According to an ML model of the study of adsorption in HSE06 (starting from r²SCAN's structures), tetragonal Ca2GaSbO6(100) in I4/m has an adsorption energy of H2O by HSE06 of -1.08 eV.
According to ML-HSE06, Ca4SbBr5 in Cmmm has an estimated band gap of 2.38 eV.
At the ML model of a dielectric-dependent hybrid + SOC level, the interface of BaGe0.5Ti0.5O3 with LaLuO3 on LaScO3(001) (remark: this method failed a lab check) shows a hole barrier from the first layer into the second of -0.28 eV.
According to ML-r²SCAN+rVV10, the (112) surface of Rb3Hg4As2 in C2/m has a surface energy of 0.39 J/m².
At the ML-r²SCAN+rVV10 with HSE06 band edges level, 1L-Sb2Te3 supported on Os(0001) (remark: this method failed a lab check) shows an electron barrier of -0.22 eV.
According to ML-HSE06, a N_O center in monoclinic CaBi2O4 in C2/c (remark: further charges may be stable) has a transition level above valence band (0/-1) of 1.61 eV.
According to ML-HSE06 on a learned potential's paths, magnesium interstitial migration in monoclinic Dy4MgS7 in C2/m (ion charge: 2, path: the easiest) has a migration barrier of 0.98 eV.
According to ML-r2SCAN, Ni3Sn4 on top of Si(111), with interfacial B has an interface energy of 0.76 J/m².
According to ML-r²SCAN+rVV10, glassy Zr–Sb–Se–S (8 at.% Zr, 11 at.% Sb, 56 at.% Se and 25 at.% S) (remark: a learned potential made the glass) has a formation energy of -0.19 eV/atom.
At the ML-r2SCAN level, orthorhombic Y2B7Ru2C(010) in Pbam shows a surface energy of 2.58 J/m².
At the ML-r²SCAN+rVV10 level, cubic ZrC(100) on a cubic GaAs(110) substrate (remark: this method failed a lab check) shows a work of separation of 0.95 J/m².
According to ML-r2SCAN, orthorhombic Pd4Ru9Pt2W9 in Pmmm has a shear modulus of 151 GPa.
At the ML-r2SCAN level, a neutral V_Ac center in rhombohedral Ac6YO12 in R-3 (Ac-rich) shows a formation energy of 11.20 eV.
According to ML-RPBE, orthorhombic Hf3GaC(130) in Cmcm has an adsorption energy of OH by RPBE of -2.09 eV.
According to ML-r²SCAN+rVV10, NiSnS2 in P21 has a mean electron effective mass of 1.10 electron masses.
At the ML-r²SCAN+rVV10 level, tetragonal Ba2TiSi2O8(100) on an orthorhombic Na2PtO2(001) substrate (remark: this method failed a lab check) shows a work of separation of 0.82 J/m².
At the ML-r²SCAN+D3 level, glassy Ga–As–Te–Se (12 at.% Ga, 9 at.% As, 12 at.% Te and 67 at.% Se) (remark: a learned potential made the glass) shows an estimated gap without tail states of 1.25 eV.
At the ML-r²SCAN with HSE06 band edges level, a Sb_Sn center in orthorhombic Sr2Sn in Pnma (in the growth that favours it most) (remark: further charges may be stable) shows a formation energy with Fermi level in mid gap of -0.10 eV.
At the ML-HSE06 + SOC level, the interface of In0.1875Al0.8125As0.75P0.25 with Ga0.875In0.125As on GaAs(001) (remark: this method failed a lab check) shows an electron barrier from the first layer into the second of -0.26 eV.
At the ML-r2SCAN level, triclinic La17TiSn6O36 in P1 shows a static dielectric constant of 19.6.
At the ML-r²SCAN+U level, orthorhombic NH4Cd2F5 in Pnma shows an estimated band gap of 4.28 eV.
According to ML-r2SCAN, hexagonal Nb3In2GeAuS7(0001) in P6322 has a surface energy of 0.23 J/m².
According to ML-r2SCAN, monoclinic TaNb4Se2S2 in C2/m has an estimated band gap of 0.00 eV.
According to an ML model of a learned potential, glassy Si-Ta-O-N (cation ratio Si:Ta = 51:49, N/(N+O) = 0.2) has a density of 4.88 g/cm³.